Estimates for ideal, clean interfaces

cubic TaN(100)/AuSn$_{4}$(110) / surrogate r²SCAN+rVV10 / work of separation: 1.15 J/m²
Co$_{2}$Al$_{9}$(001)/NaF(100) / surrogate r²SCAN+rVV10 (remark: this method failed a lab check: work of separation) / work of separation: 0.82 J/m²
corundum-type Al$_{2}$O$_{3}$(0001)–Pt$_{3}$Sn(111) interface / surrogate r²SCAN+rVV10 (remark: this method failed a lab check: a work of adhesion's change between two substrates) / work of separation: 1.15 J/m²
PtTe$_{2}$(0001)/Sr$_{4}$As$_{2}$O(001) / surrogate r²SCAN+rVV10 (remark: this method failed a lab check: work of separation) / work of separation: 0.64 J/m²